## URh₄Pt (space group No. 216)
ML-r²SCAN results
spin polarisation of current: -11 %

## MgCo₁₄Os₂Pd₈Pt₂ (space group No. 2)
ML-r²SCAN results
spin polarisation of current: 48 %

## Hf₄RhCu (space group No. 148)
ML-r²SCAN results
spin polarisation of current: -1 %

## Y₄CoNi₃ (space group No. 63)
ML-r2SCAN+rVV10 results
spin polarisation of current: 14 %

## ZrCr₄Se₈ (space group No. 160)
ML-r²SCAN results
spin polarisation of current: 96 %

## Nb₃WMn₈ (space group No. 156)
ML-r²SCAN results
spin polarisation of current: -4 %

## MgEu₂Cu₂O₆ (space group No. 15)
ML-r2SCAN+U results
spin polarisation of current: 100 %

## CrCo₅ (space group No. 189)
ML-r²SCAN results
spin polarisation of current: 10 %

## PuCl (space group No. 166)
ML-r2SCAN+rVV10 results
spin polarisation of current: 23 %

## MgIr₅ (space group No. 191)
ML-r²SCAN results
spin polarisation of current: 4 %

## Mg₁₅Mn (space group No. 187)
ML-r²SCAN results
spin polarisation of current: 19 %

## ZrPd₈Cu₂ (space group No. 1)
ML-r²SCAN results
spin polarisation of current: 8 %